According to ML-r2SCAN+rVV10, 1L-Sb2Te3 contacted by Td-WTe2 has a work per unit area to rigidly separate the interface of 0.26 J/m2.
According to ML-HSE, the (10-1) surface of Sr9Al4P3IrN8O3 (P-1) (from the bulk band edges) has an ionization potential of 2.54 eV.
At the ML-r2SCAN+rVV10 level, amorphous Hf31B28Si24Al17 oxide (remark: a learned potential made the glass) shows a density (d) of 4.68 g/cc.
At the ML-r²SCAN level, a WZr gate on amorphous ZrO2, with 2 O/nm² at the interface (remark: a learned potential made the glass) shows an unrelaxed Wad of 4.02 J/m2.
According to ML-r2SCAN+rVV10, LaYO3(001)/Te2SO7(010) (remark: this method failed a lab check) has an ideal work of separation of 0.60 J/m2.
According to an ML model of a dielectric-dependent hybrid+SOC, the interface of β-Al0.25In0.25Ga1.5O3 with β-In0.5Ga1.5O3 grown on β-Al1.25Ga0.75O3(010) (remark: this method failed a lab check) has a conduction band offset of β-In0.5Ga1.5O3 with respect to β-Al0.25In0.25Ga1.5O3 of -0.54 eV.
According to ML-r2SCAN with HSE06 band edges, a H vacancy defect (VH) in NH4FrF2 (Pnma, no. 62) (remark: further charges may be stable) has a (+/0) donor level above the valence band of 2.13 eV.
According to ML-HSE, a Mo vacancy defect (VMo) in HgMoTeO6 (P21212, no. 18) (remark: further charges may be stable) has a (+/0) donor level above the valence band of 1.14 eV.
According to ML-r2SCAN with HSE06's shift, amorphous Al59Si21La20 oxynitride with 50% N (remark: a learned potential made the glass; this method failed a lab check) has an estimated Tauc optical gap of 4.37 eV.
At the ML-r²SCAN level, the (310) Ta3Co2Zn surface (Fd-3m, no. 227) shows a surface energy γ of 2.76 J/m2.
According to ML-r2SCAN on a learned potential's paths, N migration by the vacancy mechanism in MoN (P-6m2) (path: the easiest) has a migration energy barrier of 1.59 eV.
At the ML-r2SCAN, quasi-harmonic to first order level, NaSbCo2O6 (I-4c2, no. 120) shows an average linear CTE at 300 K (r2SCAN) of 7.9 10⁻⁶/K.
At the ML-r²SCAN level, a neutral N vacancy in In3Cr3N (Fd-3m) (N-rich) shows a formation energy of 1.95 eV.
According to ML-r²SCAN, Dy6Si5Ge5S4 (P1, no. 1) has a bulk modulus of 84 GPa.
According to ML-r²SCAN, the (110) LiBe2BO4 surface (Pmn21, no. 31) (from the bulk band edges) has an ionization potential of 7.06 eV.
At the ML-HSE06+SOC level, GaSb/Al0.125Ga0.875As0.625Sb0.375 on GaSb(001) (remark: this method failed a lab check) shows a conduction band offset of Al0.125Ga0.875As0.625Sb0.375 with respect to GaSb of -0.43 eV.
At the ML-r2SCAN+rVV10 with HSE06 band edges level, an O-for-Sb substitution (OSb) in antimony telluride (Sb2Te3) (R-3m, no. 166) (remark: further charges may be stable) shows a (0/−) acceptor level above the valence band of 0.00 eV.
According to ML-HSE, Na on Nb's site in Na4Ta3NbO12 (R3) (remark: further charges may be stable) has a (+/0) donor level above the valence band of 1.43 eV.
According to ML-r²SCAN, an YSb contact to GaN(0001) has an interfacial energy γ of 0.77 J/m2.
According to ML-r2SCAN+rVV10 with HSE06 band edges, PtSb(10-10) on top of Te(10-10) (remark: this method failed a lab check) has an n-type SBH of 0.35 eV.
According to ML-HSE06+SOC, the interface of In0.3125Ga0.6875As0.75Sb0.25 with In0.625Al0.375As grown on InP(001) (remark: this method failed a lab check) has a valence band offset of In0.3125Ga0.6875As0.75Sb0.25 with respect to In0.625Al0.375As of 0.44 eV.
According to ML-r2SCAN+rVV10, the (100) surface of Bi2O2S (Pnma) has an ionization potential of 5.17 eV.
According to ML-r²SCAN, PaMn8Cu35 (R-3m) has a heat of formation of 0.00 eV per atom.
According to ML-RPBE, the (01-15) Si3Co surface (R-3m, no. 166) has a DFT-RPBE NH adsorption energy of -0.25 eV.
At the ML-r2SCAN+D3 level, a-Ga6Ge9As23Se22S40 (remark: a learned potential made the glass) shows an estimated band gap excluding tail states of 1.90 eV.
At the ML-r2SCAN+rVV10 level, amorphous Sn62Ge25Zn13 oxide (remark: a learned potential made the glass) shows an E_form of -1.70 eV per atom.
According to ML-r²SCAN, a-As2Se76S22 (remark: a learned potential made the glass) has a zero-frequency dielectric constant of 7.17.
According to an ML model of a dielectric-dependent hybrid+SOC, the interface of LaGaO3 with K0.5Na0.5NbO3 grown on LaAlO3(001) (remark: this method failed a lab check) has a valence band offset of LaGaO3 with respect to K0.5Na0.5NbO3 of -0.07 eV.
At the ML-r²SCAN level, Y3MnPtRh7 (Pm-3m) shows an estimated Eg of 0.00 eV.
According to ML-r²SCAN, WFe4Al5 (P4/mmm) has an ωp of 2.79 eV.
At the ML-r²SCAN level, K4V3Mo18S23 (Cm) (remark: without LO-TO splitting) shows a highest-frequency Γ mode without LO–TO splitting of 430 1/cm.
At the ML-r2SCAN and r2SCAN+rVV10 level, LaGaSe3 (Pnma, no. 62) shows a static dielectric constant of 19.1.